Predictions of a model fitted to DFT for materials that may not exist (not calculations):

| crystal | space group | case | theory | remark | result |
|---|---|---|---|---|---|
| Pt2Te3/Ge(001) interface | - | - | ML-r2SCAN with HSE06 band edges | this method failed a lab check | barrier height ΦBn 0.7 eV |
| Lu3AgH2Se3Cl7 | Pm | - | ML-r2SCAN+rVV10 | - | hole effective mass 2.2 m0 |
| Y3Al2Si3Pd3Pt2 | P21 | (11-1) surface | ML-PBEsol | - | E_vac − EF 4.0 eV |
| amorphous Mg0.67B0.33O0.952N0.142 | - | - | ML-r2SCAN+rVV10 | a learned potential made the glass | formation energy -2.6 eV atom⁻¹ |